Machine-learning estimates, not calculations

Pm-3m TbHg(111)/P6_3mc Ru7B3(10-10) by surrogate r2SCAN+rVV10 -> separation work 4.06 J/m²
Im-3m Cs(110)/Fm-3m BaO(100) by surrogate r2SCAN+rVV10 (remark: this method failed a lab check: work of separation) -> separation work 0.17 J/m²
Cc Cu2SiSe3(010)/Pm-3m PbTiO3(110) by surrogate r2SCAN+rVV10 -> separation work 1.44 J/m²
P2/c GdTaO4(001) on Fd-3m Ge(110) by surrogate r2SCAN+rVV10 -> separation work 0.88 J/m²
C2/m Nb2Se(001)/P4/mmm FePt(100) by surrogate r2SCAN+rVV10 -> separation work 2.55 J/m²
P-3m1 TiSe2(0001)/Pm-3m PrHg(111) by surrogate r2SCAN+rVV10 -> separation work 1.59 J/m²
Fm-3m Co2MnAl(100)/Fd-3m CoCr2O4(100) by surrogate r2SCAN+rVV10 (remark: this method failed a lab check: work of separation) -> separation work 3.06 J/m²
C2/m Ti8Se3(001)/Pm-3m KMgF3(110) by surrogate r2SCAN+rVV10 (remark: this method failed a lab check: work of separation) -> separation work 0.86 J/m²
P42/mnm V8N(100) on Fm-3m Al(100) by surrogate r2SCAN+rVV10 -> separation work 4.15 J/m²
P6_222 NbSi2(10-10)/Fd-3m NdPt2(110) by surrogate r2SCAN+rVV10 -> separation work 3.69 J/m²
F-43m InSb(100)/R-3m SrCN2(01-12) by surrogate r2SCAN+rVV10 -> separation work 0.38 J/m²
P4/mmm MnIr(110)/Pm-3m K3AuO(110) by surrogate r2SCAN+rVV10 (remark: this method failed a lab check: work of separation) -> separation work 0.63 J/m²
Fm-3m Co(110) on I-42m Cu2CdSiTe4(110) by surrogate r2SCAN+rVV10 (remark: this method failed a lab check: work of separation) -> separation work 1.93 J/m²
I4/mmm TaNi2(110)/P4_2/mnm IrO2(110) by surrogate r2SCAN+rVV10 -> separation work 3.92 J/m²
Fdd2 Y3Ge5(001)/Fm-3m Au(100) by surrogate r2SCAN+rVV10 -> separation work 2.58 J/m²
Im-3m Na(110)/Fd-3m LaPt2(100) by surrogate r2SCAN+rVV10 -> separation work 1.23 J/m²
Fm-3m LaH2(111)/R-3m RbErS2(0001) by surrogate r2SCAN+rVV10 (remark: this method failed a lab check: work of separation) -> separation work 0.2 J/m²
Im-3m Li(100)/P4_2/mnm MgTa2O6(101) by surrogate r2SCAN+rVV10 (remark: this method failed a lab check: work of separation) -> separation work 1.52 J/m²
Fm-3m Al(110)/Fm-3m ScSb(100) by surrogate r2SCAN+rVV10 -> separation work 1.04 J/m²
Sr(111) on Ti2N(110) (anti-rutile structure) by surrogate r2SCAN+rVV10 (remark: this method has passed no lab check, and failed one on pairs that react) -> ideal work of separation (W_sep) 1.62 J/m²
I4/mmm Li2CN2(101) on P63/mmc MoSe2(0001) by surrogate r2SCAN+rVV10 -> separation work 0.3 J/m²
P2_12_12 Pd7Se4(110)/Cmce P(010) by surrogate r2SCAN+rVV10 (remark: this method failed a lab check: work of separation) -> separation work 1.28 J/m²
R-3m PtCoO2(0001)/Pnma ThSe2(101) by surrogate r2SCAN+rVV10 (remark: this method failed a lab check: work of separation) -> separation work 3.03 J/m²
P6_3/mmc LaSeF(10-10)/Pnma MoO3(100) by surrogate r2SCAN+rVV10 -> separation work 0.44 J/m²